Estimated by a model fitted to DFT

When Lu on W's site next to Zr on W's site in 2H-WS2 in P63/mmc is calculated with ML-estimated HSE06 (remark: shallow levels aren't counted), the transition level above valence band (-1/-2) is 0.71 eV.

When W on Al's site next to interstitial H in wurtzite AlN in P63mc is calculated with ML-HSE06, the binding energy (positive if they attract) (Fermi level at mid-gap) is 1 eV.

We ran ML-HSE06 on a Te–N defect pair (Te_O–N_i) in monoclinic HfO2 in P2_1/c (remark: shallow levels aren't counted) and found that its transition level above valence band (+3/+1) is 1.87 eV.

When Sb on C's site next to interstitial C in C in Fd-3m is calculated with ML-HSE06, the binding energy (positive if they attract) (between neutral defects) is 4.89 eV.

When Ta migration by the interstitial mechanism in AlAs in F-43m (zinc-blende, charge +1) is calculated with estimated r2SCAN, the migration barrier is 1.72 eV.

When a Cu–F defect pair (Cu_i–F_i) in alpha-quartz O2Si is calculated with ML-predicted HSE06, the binding energy (positive if they attract) (Fermi level at mid-gap) is 1.45 eV.

When a Sr–F defect pair (Sr_B–F_i) in c-BN is calculated with ML-estimated HSE06, the binding energy (positive if they attract) (Sr_B(0) + F_i(+1) → Sr_B–F_i(+1)) is 2.19 eV.

When a Ca–Mn defect pair (Ca_Zr–Mn_Zr) in m-O2Zr is calculated with ML-predicted HSE06 (remark: shallow levels aren't counted), the transition level above valence band (+2/+1) is 0.48 eV.

When a Cl–Te defect pair (Cl_O–Te_O) in beta-Ga2O3 is calculated with estimated HSE06 (remark: shallow levels aren't counted), the transition level above valence band (+5/+3) is 0.62 eV.

When an Au–N defect pair (Au_C–N_i) in 4H-CSi is calculated with ML-HSE06, the binding energy (positive if they attract) (Fermi level at mid-gap) is 1.55 eV.

When Ge_i migration in MgO (q=+4) is calculated with ML-estimated r2SCAN, the migration barrier is 2.37 eV.

We ran ML-predicted HSE06 on a P–Ti defect pair (P_In–Ti_In) in c-In2O3 and found that its binding energy (positive if they attract) (between neutral defects) is 0.37 eV.

We ran ML-HSE06 on a Sb–vacancy defect pair (Sb_Ga–V_Ga) in GaN and found that its binding energy (positive if they attract) (Sb_Ga(+2) + v_Ga(0) → Sb_Ga–v_Ga(+2)) is 0.62 eV.

We ran ML-HSE06 on Be on Si's site next to interstitial H in HfSiO4 in I41/amd (remark: shallow levels aren't counted) and found that its transition level above valence band (+1/0) is 1.09 eV.

When a Ta–Cr defect pair (Ta_Si–Cr_i) in beta-N4Si3 is calculated with ML-HSE06, the binding energy (positive if they attract) (Ta_Si(+1) + Cr_i(+2) → Ta_Si–Cr_i(+3)) is -0.84 eV.

When Hf on In's site next to Lu on Zn's site in InGaZnO4 in P2/m (an ordered alloy) is calculated with ML-HSE06, the binding energy (positive if they attract) (Hf_In(+1) + Lu_Zn(+1) → Hf_In–Lu_Zn(+2)) is -0.11 eV.

We ran ML-estimated HSE06 on an Ag–O defect pair (Ag_Al–O_i) in sapphire (Al2O3) and found that its binding energy (positive if they attract) (Ag_Al(-2) + O_i(-2) → Ag_Al–O_i(-4)) is -0.69 eV.

When an Al–Li defect pair (Al_W–Li_W) in 2H-Se2W in P6_3/mmc is calculated with surrogate HSE06, the binding energy (positive if they attract) (Fermi level at the conduction band's bottom) is -1.44 eV.

When La migration by the vacancy mechanism in BAs in F-43m (zinc-blende, on B's site, paired with a vacancy of B, charge +3) is calculated with ML-predicted r2SCAN, the migration barrier is 4.15 eV.

We ran ML-HSE06 on a Nb–Si defect pair (Nb_Sr–Si_Sr) in tetragonal O3SrTi and found that its binding energy (positive if they attract) (Nb_Sr(+1) + Si_Sr(+2) → Nb_Sr–Si_Sr(+3)) is 0.22 eV.

When a S–Fe defect pair (S_Si–Fe_i) in Si is calculated with ML-estimated HSE06 (remark: shallow levels aren't counted), the transition level above valence band (+1/0) is 0.68 eV.

When a Fe–Mn defect pair (Fe_Ge–Mn_Ge) in alpha-quartz GeO2 in P3_121 is calculated with ML-HSE06, the binding energy (positive if they attract) (Fe_Ge(-1) + Mn_Ge(-1) → Fe_Ge–Mn_Ge(-2)) is -0.46 eV.

When Li on Ga's site next to Se on As's site in zinc-blende GaAs in F-43m is calculated with ML-HSE06, the binding energy (positive if they attract) (Li_Ga(-2) + Se_As(+1) → Li_Ga–Se_As(-1)) is 1.08 eV.

We ran ML-r2SCAN on Br_i migration in CdTe (q=-1) and found that its migration barrier is 0.85 eV.